Surrogate-model predictions

Formula  Theory  Remark  W_sep [J/m^2]
Fm-3m LaBi(100) on P-3m1 NiTe2(0001)  estimated r2SCAN+rVV10  -  0.85
orthorhombic Ti6Ge5(010) on a CrSi2-type TaGe2(10-11) substrate  estimated r2SCAN+rVV10  -  3.21
hexagonal Ti(0001) on a tetragonal MnF2(101) substrate  estimated r2SCAN+rVV10  this method failed a lab check: work of separation  3.26
hexagonal YSi2(11-20) on an orthorhombic ZrTe5(010) substrate  estimated r2SCAN+rVV10  -  0.45
Cmcm TiSi2(010) on Fddd TiGe2(010)  estimated r2SCAN+rVV10  -  2.81
α-GaF3(10-14) on an orthorhombic Ag2GeS3(110) substrate  estimated r2SCAN+rVV10  -  0.63
tetragonal Mo5Ge3(101) on a B2 PrHg(111) substrate  estimated r2SCAN+rVV10  -  2.69
α-BaCu2Se2(101) on a cubic PbSe(111) substrate  estimated r2SCAN+rVV10  -  0.72
fcc Cu(100) on a tetragonal Hf5Te4(110) substrate  estimated r2SCAN+rVV10  -  1.8
tetragonal Ni3P(110) on a tetragonal MgF2(100) substrate  estimated r2SCAN+rVV10  this method failed a lab check: work of separation  0.36
Al3Sc(111)–CaWO4(112) interface  estimated r2SCAN+rVV10  this method failed a lab check: a work of adhesion's change between two substrates  0.87
Ce(111)–YVO4(110) interface  estimated r2SCAN+rVV10  this method failed a lab check: a work of adhesion's change between two substrates  1.92
P-6m2 MoC(10-10) on P63/mmc MnTe(0001)  estimated r2SCAN+rVV10  this method failed a lab check: work of separation  1.06
Cu3Au-type VIr3(110) on a cubic LaN(100) substrate  estimated r2SCAN+rVV10  this method failed a lab check: work of separation  3.32
trigonal V6C5(0001) on a tetragonal Nb5Si3(110) substrate  estimated r2SCAN+rVV10  -  5.25
orthorhombic Pd3S(111) on a face-centered cubic Rh(111) substrate  estimated r2SCAN+rVV10  -  3.29
CuZn(110) on O-ended PdCoO2(0001) (delafossite structure)  estimated r2SCAN+rVV10  this method has passed no lab check, and failed one on pairs that react  3
tetragonal Mo2N(100) on an orthorhombic Ni3B(010) substrate  estimated r2SCAN+rVV10  -  4.18
W(110)–WSi-terminated W5Si3(110) interface  estimated r2SCAN+rVV10  this method has passed no lab check, and failed one on pairs that react  5.11
cubic Ir(111) on a cubic K2PtCl6(110) substrate  estimated r2SCAN+rVV10  this method failed a lab check: work of separation  0.78
Pnnm CrB4(101) on Fdd2 Ag2O3(010)  estimated r2SCAN+rVV10  this method failed a lab check: work of separation  6.21
Y(0001)–rutile-type GeO2(100) interface  estimated r2SCAN+rVV10  this method failed a lab check: a work of adhesion's change between two substrates  4.52
tetragonal FePt(100) on a tetragonal Sn(101) substrate  estimated r2SCAN+rVV10  -  3.36
Cr(110)–MgSiN2(100) interface  estimated r2SCAN+rVV10  this method failed its lab check  2.87